Estimates for ideal, clean interfaces

1. MoSi2-type TaNi$_{2}$(001) on a fcc Pt(110) substrate: ML-r2SCAN+rVV10 work of separation 4.99 J/m²
2. tetragonal Nb$_{3}$B$_{2}$(100) on a monoclinic CuAl(11$\bar{2}$) substrate: ML-r2SCAN+rVV10 work of separation 4.11 J/m²